Estimates, from a fitted model

Columns: ML-estimated a lattice parameter [Å]; ML-estimated linear thermal expansion coefficient [10⁻⁶ K⁻¹]; ML-estimated formation enthalpy [eV/atom]; ML-estimated Debye characteristic temperature [K]; ML-estimated polycrystalline Young's modulus [GPa]
ordered Ti0.8Hf0.2C (#225): 4.759 8.0 -0.97 774 442
Ia-3d Na3Li3Gd2F12: 8.43 21.6 -3.61 375 66
I4/mmm CeFe2Si2: 3.989 11.5 -0.60 398 176
PrIn1.38Cu0.62 (#194): 5.580 14.8 -0.53 242 85
F-43m ScSnH: 5.612 13.0 -0.60 378 116
Pm-3m MgPt: 3.011 13.9 -0.80 296 150
CoIr2Pd (#139): 3.114 10.2 0.01 343 303
Ge13Rh4Sm3 (#223): 8.23 12.3 -0.59 306 127
I4/mmm AlHg5I2: 8.98 31.5 -0.27 90.0 20.6
Im-3m V0.87Re0.13: 4.065 7.9 -0.13 389 157
F6GaNaZn (#136): 5.496 14.6 -2.91 401 79
P63/mmc SrAlCu: 6.044 16.9 -0.23 276 63
Mg6NSi6 (#191): 8.08 14.0 -0.20 491 105
DyP2W3 (#191): 6.88 7.5 -0.57 345 257
P-62m MoPdSi: 7.09 9.5 -0.47 391 250
Er3Mo4 (#220): 9.62 9.2 -0.04 247 113
P-3m1 Na3VBi2: 5.590 26.7 -0.33 162 32.3
N3O6RbZn (#146): 8.13 26.9 -0.76 275 38.8
BaCs3H5 (#140): 7.23 23.6 -0.40 154 19.6
Li2.3As0.03S0.97 (#225): 6.47 26.2 -1.44 573 72
RbPF6 (rubidium hexafluorophosphate) (#148): 7.69 35.2 -3.00 199 17.1
I4/mmm Yb0.98Gd0.02Co10Mo2: 6.76 10.3 -0.04 413 234
R-3m Co3Sn2S1.9Se0.1: 5.484 13.4 -0.37 337 145
CoPV (#194): 5.131 10.2 -0.79 591 306